Approximate values from a learned model for possibly hypothetical materials (not first-principles results):

1. La₃S₄/AlP(001) interface: ML-r2SCAN energy per unit interface area 0.80 J/m^2